Machine-learning estimates, not calculations

1. α-quartz SiO2, Ca on Si's site next to O on Si's site: ML-estimated HSE06 (remark: shallow levels aren't counted) ε(+1/0) referenced to the valence band edge 1.47 eV
2. α-Al2O3, first-neighbour pair formed by an extra O atom between lattice sites and an extra Cu atom between lattice sites: ML-predicted HSE06 (remark: shallow levels aren't counted) +1/0 ionization level above the VBM 3.74 eV
3. 3C-SiC, first-neighbour pair formed by one Bi atom in place of a host C atom and one Cl atom in place of a host C atom: ML-estimated HSE06 (remark: shallow levels aren't counted) position of the +4/+3 level above the VBM 0.88 eV
4. monoclinic HfO2, Te substituting for O as a nearest neighbour of one W atom in place of a host Hf atom: ML-predicted HSE06 (remark: shallow levels aren't counted) -3/-4 thermodynamic level (from VBM) 5.66 eV
5. diamond cubic Si in Fd-3m, first-neighbour pair formed by an extra Na atom between lattice sites and interstitial Cr: ML-estimated HSE06 (remark: shallow levels aren't counted) +2/+1 ionization level above the VBM 0.66 eV
6. baddeleyite (ZrO2), V_Zr-V_Zr pair: ML-predicted HSE06 (remark: shallow levels aren't counted) -3/-4 charge-state transition energy above the VBM 2.15 eV
7. β-Ga2O3, P at an O site paired with Sn in place of one Ga atom: ML-HSE06 (remark: shallow levels aren't counted) transition level above valence band (+6/+4) 1.19 eV